Task: estimate the ML-r2SCAN+U and HSE06 result for MgMo2O6 [Pmn21].
Answer: maximum piezoelectric strain constant in shear 34 pC/N

Q: What does ML-DFT (r2SCAN) give for Sr3In2O6 [Pmc21]?
A: The maximum piezoelectric strain constant in shear is 8.3 pC/N.

Task: estimate the ML-DFT (r2SCAN) result for RbSrNbO4 [P212121].
Answer: maximum piezoelectric strain constant in shear 3.7 pC/N

Task: estimate the ML-DFT (r2SCAN) result for KLaSiS4 [P21].
Answer: maximum piezoelectric strain constant in shear 21.1 pC/N

Task: estimate the ML-r2SCAN+rVV10 and r2SCAN result for tin ditelluride (SnTe2) [I-42d].
Answer: maximum piezoelectric strain constant in shear 12.3 pC/N

Task: estimate the ML-DFT (r2SCAN) result for Sc6Sb2Mo3O23 [Pmn21].
Answer: maximum piezoelectric strain constant in shear 6.9 pC/N

Q: What does ML-r2SCAN+U and HSE06 give for ReO(VO4) [P212121]?
A: The maximum piezoelectric strain constant in shear is 7.5 pC/N.

Task: estimate the ML-DFT (r2SCAN) result for MgTiBa2Sb2 [I-42d].
Answer: maximum piezoelectric strain constant in shear 9.6 pC/N

Q: What does ML-r2SCAN+rVV10 and r2SCAN give for Cd2HgTe3 [Pc]?
A: The maximum piezoelectric strain constant in shear is 5.9 pC/N.

Q: What does ML-DFT (r2SCAN) give for FeHg2BS4 [I-4]?
A: The maximum piezoelectric strain constant in shear is 15.9 pC/N.

Task: estimate the ML-r2SCAN+rVV10 and PBEsol+U result for MgMn3Se4 [P-4m2].
Answer: maximum piezoelectric strain constant in shear 7.8 pC/N

Task: estimate the ML-DFT (r2SCAN) result for Ge2BrH3 [C2221].
Answer: maximum piezoelectric strain constant in shear 13.4 pC/N

Q: What does ML-DFT (r2SCAN) give for NaTiNbGe7O19 [P1]?
A: The maximum piezoelectric strain constant in shear is 10.0 pC/N.

Task: estimate the ML-DFT (r2SCAN) result for NaCaBe2(PrO3)2F [Cc].
Answer: maximum piezoelectric strain constant in shear 11.1 pC/N

Task: estimate the ML-r2SCAN+rVV10 and r2SCAN result for Mg2HgSe3 [Cc].
Answer: maximum piezoelectric strain constant in shear 11.8 pC/N

Q: What does ML-DFT (r2SCAN) give for La2Cu2O2TeSe [P4mm]?
A: The maximum piezoelectric strain constant in shear is 3.25 pC/N.

Task: estimate the ML-DFT (r2SCAN) result for Cu2InTbSe3S [P1].
Answer: maximum piezoelectric strain constant in shear 6.9 pC/N

Task: estimate the ML-DFT (r2SCAN) result for NaAg3HfS4 [P-43m].
Answer: maximum piezoelectric strain constant in shear 14.2 pC/N

Task: estimate the ML-r2SCAN+U and HSE06 result for Mn2FeSO6 [Pm].
Answer: maximum piezoelectric strain constant in shear 13.2 pC/N

Task: estimate the ML-DFT (r2SCAN) result for ordered Cu2GeSe1.5S1.5 [Cmc21].
Answer: maximum piezoelectric strain constant in shear 1.67 pC/N

Q: What does ML-r2SCAN+U and HSE06 give for CaGdCr3Sb4O14 [R32]?
A: The maximum piezoelectric strain constant in shear is 10.8 pC/N.

Q: What does ML-DFT (r2SCAN) give for AgBe2AlS4 [I-42m]?
A: The maximum piezoelectric strain constant in shear is 3.5 pC/N.

Task: estimate the ML-DFT (r2SCAN) result for YSc3Se4O2 [P21].
Answer: maximum piezoelectric strain constant in shear 9.6 pC/N

Task: estimate the ML-DFT (r2SCAN) result for Hg2MgSiS4 [Pmn21].
Answer: maximum piezoelectric strain constant in shear 20.0 pC/N